Machine-learning estimates, not calculations

At the ML-HSE06 level, the C_As-Ni_i complex in cubic AlAs shows an energy released by the reaction C_As(-1) + Ni_i(0) → C_As–Ni_i(-1) of 0.24 eV.
According to estimated HSE06, La in place of one Sr atom next to an extra, interstitial Ni atom in tetragonal SrTiO3 [I4/mcm] has an association energy for La_Sr(+1) + Ni_i(0) → La_Sr–Ni_i(+1) of -0.03 eV.
At the ML-estimated HSE06 level, As on Ge's site next to Lu on Si's site in zinc-blende SiGe [F-43m] (an ordered alloy) shows a binding energy for all-neutral constituents of 1.8 eV.
According to ML-estimated HSE06, a nearest-neighbor pair of a C_i interstitial and Cr substituting for Si in diamond cubic Si has a binding energy (positive if they attract) (Cr_Si(0) + C_i(-1) → Cr_Si–C_i(-1)) of 1.19 eV.
At the ML-estimated HSE06 level, a complex of Ge substituting for Zn and Sn in place of one Zn atom in wurtzite ZnO shows a binding energy with pair and constituents neutral of 0.27 eV.
According to surrogate HSE06, the Ga_Al-Te_O complex in α-Al2O3 has a binding energy (positive if they attract) (Fermi level at the valence band's top) of 0.43 eV.
At the ML-estimated HSE06 level, Sr substituting for Si as a nearest neighbour of the Si-on-C substitution in 4H-SiC shows a binding energy (positive if they attract) (Si_C(0) + Sr_Si(-1) → Si_C–Sr_Si(-1)) of 0.53 eV.
At the estimated HSE06 level, an interstitial H atom in the first coordination shell of Sr occupying one Al site in wurtzite AlN shows an energy released by the reaction Sr_Al(+1) + H_i(+1) → Sr_Al–H_i(+2) of 0.65 eV.